trigonal magnesium vanadium bromide Mg2VBr6 in P-31m by ML-r²SCAN+U+rVV10 → me* 6.2 m₀
amorphous Ta-Si-Bi-O (cation ratio Ta:Si:Bi = 55:29:16) by ML-r²SCAN (remark: a learned potential made the glass) → static relative permittivity εr 13.7